Output of a DFT surrogate for known or invented materials (not simulated directly)

When YRhZnIn in P-6m2 is calculated with ML-r²SCAN, the lowest unscreened intraband plasma energy over electric-field directions is 3.41 eV.
When Pt2Ga2Sb in P4/mbm is calculated with ML-r²SCAN, the lowest unscreened intraband plasma energy over electric-field directions is 5.37 eV.